Approximate values: calculated results with some random noise added.

The entry for substitutional germanium on the indium site complexed with substitutional nitrogen on the oxygen site in bixbyite indium sesquioxide records the approximate HSE06 metastable transition level ε(+1/0) measured down from the CBM as 1.01 eV.
Approximate HSE06 | La on Hf's site next to S on O's site in monoclinic HfO2 (P21/c) (remark: La_Hf–S_O(+5) may not be converged; the host may rearrange around La_Hf–S_O(+5); a level of La_Hf–S_O may be missing) | metastable transition level ε(+5/+4) measured down from the CBM | 3.92 eV
The approximate HSE06 value of the metastable transition level ε(+2/+1) measured down from the CBM for N on O's site next to a vacancy of O in bixbyite In2O3 (Ia-3) is 1.70 eV.
Question: For substitutional sulfur on the oxygen site complexed with substitutional titanium on the hafnium site in monoclinic hafnium dioxide, what is the metastable transition level ε(+3/+2) measured down from the CBM in approximate HSE06? Answer: about 3.9 eV.
The metastable transition level ε(+1/0) measured down from the CBM for substitutional nitrogen on the oxygen site complexed with substitutional silicon on the germanium site in rutile germanium oxide (P42/mnm), according to approximate HSE06, is about 4.02 eV.
Property: metastable transition level ε(-1/-2) measured down from the CBM; system: substitutional carbon on the oxygen site complexed with substitutional fluorine on the oxygen site in hafnium dioxide (Pca21); approximate HSE06 value: 0.24 eV.
For Ga on Mg's site next to interstitial H in MgO (Fm-3m), we find the approximate HSE06 metastable transition level ε(0/-1) measured down from the CBM to be about 0.15 eV.
For substitutional nitrogen on the oxygen site complexed with an interstitial hydrogen atom in rutile germanium oxide, we find the approximate HSE06 metastable transition level ε(+2/+1) measured down from the CBM to be about 3.22 eV.
Using approximate HSE06, we find that the metastable transition level ε(0/-1) measured down from the CBM for substitutional aluminum on the silicon site complexed with substitutional yttrium on the hafnium site in zircon-type hafnium orthosilicate is about 6.99 eV.
Question: For a sulfur-site vacancy complexed with a zinc-site vacancy in zinc-blende ZnS, what is the metastable transition level ε(0/-1) measured down from the CBM in approximate HSE06? Answer: about 0.98 eV.
Turning to an oxygen-site vacancy complexed with an interstitial hydrogen atom in IGZO (P2/m, ordered mixed crystal) (remark: v_O–H_i(+3) may not be converged), the approximate HSE06 metastable transition level ε(+3/+2) measured down from the CBM amounts to about 0.5 eV.
The approximate HSE06 number for the metastable transition level ε(-1/-2) measured down from the CBM of Cd on Ga's site next to a vacancy of Ga in wurtzite GaN (P63mc) (remark: Cd_Ga–v_Ga can rearrange into a lower defect) is 0.9 eV.
